Machine-learning estimates, not calculations

Q: What does ML-r2SCAN give for the Pd interstitial carrying total charge +2 in SiO2 (α-quartz)?
A: The migration barrier is 0.51 eV.

Q: What does ML-predicted HSE06 hybrid DFT give for a substitutional tellurium dopant paired with the vanadium interstitial in silicon (remark: shallow levels aren't counted)?
A: The transition level above valence band (+2/+1) is 0.3 eV.

Q: What does ML-estimated HSE06 give for a W_Zr substitution beside a Sr atom occupying a Zr site in monoclinic ZrO2 in P21/c?
A: The energy lowering upon pairing, Sr_Zr(-2) + W_Zr(-1) → Sr_Zr–W_Zr(-3) is -0.23 eV.

Q: What does ML-estimated HSE06 give for a complex of Si occupying one C site and an extra Co atom between lattice sites at nearest-neighbour separation in 4H-SiC?
A: The binding energy for all-neutral constituents is 0.45 eV.

Q: What does ML-predicted HSE06 give for the Nb_Al-V_O pair in α-Al2O3 (remark: shallow levels aren't counted)?
A: The transition level below conduction band (+1/0) is 2.97 eV.

Task: estimate the estimated HSE06 result for a single H interstitial adjacent to W occupying one Ga site in wurtzite GaN (remark: shallow levels aren't counted).
Answer: +4/+3 thermodynamic level (from VBM) 0.8 eV

Q: What does surrogate HSE06 give for Ta in place of one Ga atom paired with a Cl interstitial in zinc-blende GaAs in F-43m?
A: The binding energy with the Fermi level at the conduction band's bottom is 0.69 eV.

Task: estimate the ML-estimated HSE06 result for the C_O-S_O pair in rock-salt MgO.
Answer: defect-pair binding energy for C_O(-2) + S_O(0) → C_O–S_O(-2) 0.49 eV

Q: What does surrogate r2SCAN give for Mg_i in charge state +2 in zinc-blende ZnTe?
A: The energy barrier for diffusion (excluding formation) is 0.65 eV.

Task: estimate the ML-estimated HSE06 result for one Br atom in place of a host Te atom immediately neighbouring the Cl-on-Te substitution in zinc-blende CdTe (remark: shallow levels aren't counted).
Answer: ε(+2/0) referenced to the valence band edge 1.41 eV

Q: What does surrogate HSE06 give for Cd occupying one Hf site in the first coordination shell of a single Sr atom replacing Hf in o-HfO2 in Pca21 (remark: shallow levels aren't counted)?
A: The thermodynamic charge transition level (-1/-2) from the valence band is 1.21 eV.

Q: What does ML-HSE06 give for a nearest-neighbor pair of a Ti atom occupying a Zn site and a C atom occupying a Zn site in wurtzite ZnO in P63mc?
A: The neutral binding energy is 0.83 eV.

Task: estimate the ML-estimated HSE06 result for Be on In's site next to Mg on In's site in bixbyite In2O3 (remark: shallow levels aren't counted).
Answer: 0/-1 level relative to the VBM 1.49 eV

Q: What does ML-predicted HSE06 give for migration of interstitial Ta in Ge in Fd-3m (diamond-cubic, charge +2)?
A: The diffusion barrier is 1.7 eV.

Task: estimate the ML-HSE06 result for the S_O-Sb_Ti pair in rutile TiO2 (remark: shallow levels aren't counted).
Answer: CBM-referenced depth of ε(+5/+3) 2.16 eV

Q: What does ML-predicted HSE06 give for Nb occupying one La site in the first coordination shell of a single C atom replacing La in hexagonal La2O3?
A: The defect-pair binding energy for C_La(+1) + Nb_La(+2) → C_La–Nb_La(+3) is 0.8 eV.

Task: estimate the ML-estimated HSE06 result for a nearest-neighbor pair of a vacancy on the oxygen site and sodium on the germanium site in alpha-quartz GeO2 in P3121.
Answer: pair binding energy (Na_Ge(-1) + v_O(0) → Na_Ge–v_O(-1)) 3.63 eV

Q: What does ML-estimated HSE06 give for As at a B site next to I substituting for As in cubic BAs in F-43m?
A: The binding energy of the pair in charge state +2 is 0.49 eV.

Task: estimate the ML-HSE06 result for nitrogen substituting for boron next to scandium replacing a boron atom in h-BN in P63/mmc (remark: shallow levels aren't counted).
Answer: location of ε(-1/-2) above the valence band edge 4.96 eV

Q: What does ML-estimated HSE06 give for the Re_Zn-Sb_In pair in InGaZnO4 in P2/m (an ordered alloy)?
A: The binding energy (positive if they attract) (between neutral defects) is -0.36 eV.

Q: What does ML-estimated HSE06 give for a nearest-neighbor pair of a Cl_i interstitial and substitutional carbon on the nitrogen sublattice in wurtzite AlN?
A: The binding energy of the pair in charge state 0 is 1.87 eV.

Task: estimate the ML-predicted HSE06 result for an extra, interstitial Be atom beside a Mg atom occupying a Si site in beta-Si3N4 (remark: shallow levels aren't counted).
Answer: transition level above valence band (+1/0) 0.24 eV

Q: What does ML-estimated HSE06 give for Li on Al's site next to Sc on Al's site in B3 AlAs?
A: The binding energy in the neutral charge state is 0.09 eV.

Q: What does surrogate HSE06 give for a complex of substitutional manganese on the gallium sublattice and substitutional silicon on the gallium sublattice in β-Ga2O3?
A: The binding energy with the Fermi level at mid-gap is 0.07 eV.